We used a machine-learned model to estimate what the named method would give for every value below; these are not calculations or measurements. Some random noise has been added.

[surrogate hybrid DFT (HSE06)] The pairing energy (neutral defects, energy cost of separating the pair) for a tungsten–ruthenium defect pair (W_Ge–Ru_i) in α-germanium is 1.9 eV.
[surrogate DFT (r2SCAN)] The interfacial work of separation for a film of Hf(0001) on baddeleyite-structured HfO2(111) with C impurities at 1.2e15 cm⁻² at the interface (remark: not checked against measurements) is 0.2 J m⁻².
The surrogate hybrid DFT (HSE06) functional places the E_bind (neutral defects, positive means attraction) for a nearest-neighbor Oᵢ–Ta_Al pair in θ-Al₂O₃ (C2/m, no. 12) at 6.0 eV.
Surrogate hybrid DFT (HSE06) puts the pairing energy (> 0 is attractive) for neutral defects for Mg substituting for Si neighboring an interstitial B atom (Mg_Si–B_i) in zinc-blende Si0.5Ge0.5 (long-range-ordered alloy) at 1.7 eV.
Applied to the Zr_i defect at the interface between K and Si(111) (remark: an idealized interface), surrogate DFT (r2SCAN) gives the interfacial segregation energy (energy at the preferred interface site, taking the semiconductor interior as zero) as about -1.7 eV.
The surrogate DFT (r2SCAN) value of the work of separation (relaxed separated slabs minus the joined interface, per unit area, with the impurity on its preferred side) for the Ir(111)-on-tetragonal zirconia-structured HfO2(101) interface carrying 6.7 atoms of F per square nanometre (remark: not checked against measurements) is 1.3 J m⁻².
Modelling Ca on Si's site next to interstitial Hf in zinc-blende SiGe (F-43m, an ordered alloy) with surrogate hybrid DFT (HSE06), one finds that the complex binding energy for neutral pair from neutral constituents (positive means attraction) is about 2.35 eV.
The surrogate hybrid DFT (HSE06) E<sub>b</sub> (positive means attraction) for neutral pair from neutral constituents for a B-on-Ga substitution complexed with a Bi-on-N substitution (B<sub>Ga</sub>–Bi<sub>N</sub>) in GaN is 2.1 eV.
If you need the pairing energy for neutral defects (energy released on pairing) for a pair made of Zr in an interstitial position and H in an interstitial position (Zr_i–H_i) in zinc blende Si0.5Ge0.5 (chemically ordered alloy), surrogate hybrid DFT (HSE06) gives about 1.73 eV.
In the surrogate hybrid DFT (HSE06) description of a pair made of a substitutional Pt impurity and an interstitial vanadium atom in Si-I, the pairing energy (neutral defects, isolated defects minus complex) is about 2.16 eV.
If you need the dopant segregation energy for Se occupying one Si site sitting between the Li film and the Si(111) surface (remark: an idealized interface), surrogate DFT (r2SCAN) gives about -3.59 eV.
For a system consisting of a vacancy of In next to Cd on In's site in CuAu-I ordered InGaAs2 (P-4m2, an ordered alloy), the surrogate hybrid DFT (HSE06) pairing energy (neutral defects, > 0 is attractive) is about 0.1 eV.
For the pair binding energy (> 0 is attractive) for neutral pair from neutral constituents for a Mo–Si defect pair (Mo$_{i}$–Si$_{Zn}$) in wurtzite ZnO, the surrogate hybrid DFT (HSE06) value is -0.13 eV.
For the solute segregation energy (energy with the dopant at its preferred interface site less that with it in the semiconductor) for the Te_Si substitutional defect at the junction of Cr (bcc) and Si(001) (remark: an idealized interface), the surrogate DFT (r2SCAN) value is -1.3 eV.
The solute segregation energy (energy with the dopant at its preferred interface site less that with it in the semiconductor) for a single P atom replacing Ge at the interface of Ge(001) with an overlayer of Ti2N (remark: an idealized interface), according to surrogate DFT (r2SCAN), is -1.3 eV.
For interstitial Nb at the SiGe(001) face beneath a layer of Pd2Ge (remark: an idealized interface), the interfacial segregation energy (energy at the preferred interface site, taking the semiconductor interior as zero) expected from surrogate DFT (r2SCAN) is -1.47 eV.
